Neural-network predictions for materials that may not exist

ML-r²SCAN gives Nb2YBaO3N3(001) surface (Pc) a surface energy per unit area of 1.19 J/m^2.
ML-r²SCAN gives the (101) surface of La2ScSn2 (P4/mbm) a surface energy per unit area of 0.98 J/m^2.
ML-r²SCAN gives the (10-12) surface of LaMg3N3 (P63/mmc) a surface energy per unit area of 1.23 J/m^2.
ML-r²SCAN predicts that the (11-23) surface plane of SrMnO3 (strontium manganese oxide) (R3c) has a surface energy per unit area of 1.35 J/m^2.